Estimates, from a fitted model

ML-estimated band gap E_g [electron-volts]:
Ba3K2Se4: 3.08
SnH3CCl2.5I0.5: 3.30
Sn2SbSe0.1S1.9I3: 1.60
KSbAs2Se6: 1.49
V0.6Ga1.4Se2O7: 3.13
Cd0.05Ga0.95Sb0.88Te0.12: 0.76
Gd0.04La0.96H2.9: 1.93
Mg2K2S3: 3.91
Ba2.85Yb0.15Cd2As4: 0.55
BiAg2KS3: 1.55
ErAgSIBr: 2.56
KZnBr3: 4.90
Zn0.9Al0.1S: 3.58
SrGeO2.55S0.45: 3.75
W0.96Bi0.04O3: 2.66
SrMn0.92Co0.08O2: 2.56